Surrogate-model predictions for possibly hypothetical materials.

Calculations on Sc$_{2}$Pt$_{2}$O$_{7}$ in C2/c, #15 with ML-r2SCAN meta-GGA yield a bulk modulus of 187 GPa.
With ML-r2SCAN meta-GGA, we obtain for Ba2ZnGa2 in Immm a bulk modulus of 30.2 GPa.
With ML-r2SCAN meta-GGA, we obtain for Pt$_{2}$PdCu$_{3}$O$_{6}$ in Pmn2$_{1}$, #31 a bulk modulus of 183 GPa.
Calculations on Cs2Cu(CO3)2 in Pna21 with ML-r2SCAN meta-GGA yield a bulk modulus of 26.1 GPa.
With ML-r2SCAN meta-GGA, we obtain for U$_{3}$RhCs$_{2}$O$_{12}$ in R$\bar{3}$m, #166 a bulk modulus of 92 GPa.
Calculations on Nb$_{2}$Sc$_{2}$SrBa$_{3}$O$_{12}$ in Pn$\bar{3}$m, #224 with ML-r2SCAN meta-GGA yield a bulk modulus of 162 GPa.
Calculations on Al$_{2}$CTe in P4$_{1}$2$_{1}$2, #92 with ML-r2SCAN meta-GGA yield a bulk modulus of 90 GPa.
Calculations on Ba4Sb2O9 in P21/c with ML-r2SCAN meta-GGA yield a bulk modulus of 83 GPa.
Calculations on In$_{2}$Mg$_{8}$La$_{3}$Rb$_{3}$Te$_{12}$Se$_{5}$ in P$\bar{3}$m1, #164 with ML-r2SCAN+rVV10 yield a bulk modulus of 29.6 GPa.
Calculations on Sr$_{8}$GeO$_{9}$ in P$\bar{3}$m1, #164 with ML-r2SCAN+U yield a bulk modulus of 90 GPa.
With ML-r2SCAN meta-GGA, we obtain for MgZrS2 in P63/mmc a bulk modulus of 108 GPa.
Calculations on Ba8Pd5Pt in I-4 with ML-r2SCAN meta-GGA yield a bulk modulus of 29.3 GPa.